Neural-network predictions for real and hypothetical materials (not first-principles results).

We ran ML-r²SCAN+rVV10 on the Ti3Mn2NiSb3(1 3 2) surface (space group Imm2) and found that its electron work function is 4.16 eV.
When a-AsSbS (atomic ratio As:Sb:S = 7:32:61) is calculated with ML-r²SCAN+D3 (remark: a learned potential made the glass), the ΔE_form is -0.18 eV atom⁻¹.
When an a-Hf0.8Ti0.2O2 gate dielectric on GaN is calculated with ML-r²SCAN with hybrid band edges (remark: a learned potential made the glass; this method failed a lab check), the electron injection barrier is 1.38 eV.
When amorphous FeTiC alloy (atomic ratio Fe:Ti:C = 67:28:5) is calculated with ML-r²SCAN (remark: a learned potential made the glass; the modulus is about 15% above a fully relaxed glass's), the Young's modulus is 129 GPa.
We ran an ML model of the study of adsorption in HSE06 (starting from r²SCAN's structures) on the (2-1-16) surface of Li2MnSnCl6 (space group R3) and found that its E_ads of CO (HSE06) is -0.20 eV.
We ran ML-r²SCAN+rVV10 on a-Ti33.8Si4.6O30.8N30.8 (remark: a learned potential made the glass) and found that its density (d) is 4.03 g/cm³.
When In0.5Al0.5As/Al0.125Ga0.875Sb on GaSb(001) is calculated with ML-HSE06 + SOC (remark: this method failed a lab check), the conduction band offset ΔE_c (positive if lower in In0.5Al0.5As) is 0.40 eV.
When Cs2MgF4 (space group I4/mmm) is calculated with ML-r²SCAN (remark: without LO-TO splitting), the highest phonon wavenumber at q = 0 (without LO–TO splitting) is 403 cm-1.
When the ZnC20N2F28(1 0 0) surface (space group P-1) is calculated with ML-r²SCAN+rVV10, the surface energy is 0.11 J/m2.
We ran ML-DD-RSH-CAM on a missing Cu atom in Cu3MoO6 (space group C2/c) (remark: further charges may be stable) and found that its (+/0) donor level above the valence band is 1.50 eV.
When Cs7Eu7Zr3Si7AuS29 (space group P-6) is calculated with ML-HSE06, the predicted band-gap energy is 1.55 eV.
We ran ML-r²SCAN+U on Mn4Fe5Si6O24 (space group Amm2) and found that its predicted band-gap energy is 1.08 eV.
When MoOs2Ir2 (space group R-3m) is calculated with ML-r²SCAN, the plasma frequency ω_p is 7.12 eV.
When a-Al11.7Si11.1Ta10.7O66.5 is calculated with ML-r²SCAN (remark: a learned potential made the glass), the predicted bandgap energy with band tails included is 3.76 eV.
When Sr2Ni3CuGa2 (space group P3m1) is calculated with ML-r²SCAN, the ΔE_f is -0.31 eV atom⁻¹.
When interstitial N in TlYS2 (space group R-3m) is calculated with an ML model of the study of a defect (r²SCAN+rVV10, against HSE06's band edges) (remark: further charges may be stable), the defect formation energy for a midgap Fermi level, minimized over the allowed atomic chemical potentials is 2.61 eV.
When Li substituting for Zn in Zn2TeSe (space group P3m1) is calculated with ML-DD-RSH-CAM (remark: further charges may be stable), the (0/−) acceptor level above the valence band is 0.05 eV.
We ran ML-r²SCAN+rVV10 on N4H14ClErO9 (space group C2/c) and found that its CBM effective mass is 0.94 m0.
We ran ML-r²SCAN with HSE06 band edges on a missing S atom in CaSiS3 (space group C2/c) (remark: further charges may be stable) and found that its (0/−) acceptor level above the valence band is 3.40 eV.
When the (10-1) surface of NiMnGa2O6 (space group P21/c) is calculated with ML-r²SCAN, the surface energy is 1.53 J/m2.
When a-SiC:H (71 at.% Si, 7 at.% C and 22 at.% H, 2.160 g/cm3) is calculated with ML-r²SCAN+rVV10 (remark: a learned potential made the glass), the Young's modulus is 94 GPa.
When a-Ta19Si11.2O69.8 is calculated with ML-r²SCAN+rVV10 (remark: a learned potential made the glass), the Young's modulus is 78 GPa.
When a-Si22.4B6.6Y3.1Hf2.8O65 is calculated with ML-r²SCAN with HSE06's shift (remark: a learned potential made the glass; this method failed a lab check), the predicted band gap energy by the Tauc method is 6.58 eV.
When CaThNb2O8 (space group I-4m2) is calculated with ML-r²SCAN, the CBM effective mass is 1.09 m0.